formula	space group	theory	interconnect figure of merit ρλ [×10⁻¹⁶ Ω m²]
Ba₃Rh₄O₄	I-43m, #217	ML-DFT-r2SCAN	46.5